Estimates for ideal, clean interfaces

Calculations on the FeNi3(111) [Pm-3m]/tantalum dioxide (101) [P4_2/mnm] interface with ML-estimated r²SCAN+rVV10 yield a separation work of 2.9 J/m^2. Calculations on the niobium ditelluride (20-1) [C2/m]/BaMg2P2(0001) [P-3m1] interface with ML-estimated r²SCAN+rVV10 (remark: this method failed a lab check: work of separation) yield a separation work of 0.6 J/m^2. Calculations on the Co2AlSi2(01-11) [P-3m1]/strontium hafnate (010) [Pnma] interface with ML-estimated r²SCAN+rVV10 (remark: this method failed a lab check: work of separation) yield a separation work of 1.5 J/m^2. Calculations on the terbium(10-10) [P6_3/mmc]/BaAg5(10-10) [P6/mmm] interface with ML-estimated r²SCAN+rVV10 yield a separation work of 2.3 J/m^2. With ML-estimated r²SCAN+rVV10, we obtain for the scandium monogermanide (111) [Cmcm]/LiPd(10-11) [P-6m2] interface a separation work of 2.1 J/m^2. Calculations on P42/mnm TaO2(110) on Pnma TiSi(001) with ML-estimated r²SCAN+rVV10 yield a separation work of 1.4 J/m^2. Calculations on the Co2MnGa(110) [Fm-3m]/copper indium diselenide (110) [I-42d] interface with ML-estimated r²SCAN+rVV10 (remark: this method failed a lab check: work of separation) yield a separation work of 1.8 J/m^2. Calculations on Fm-3m LaMg3(111) on F-43m AgI(110) with ML-estimated r²SCAN+rVV10 (remark: this method failed a lab check: work of separation) yield a separation work of 1.7 J/m^2.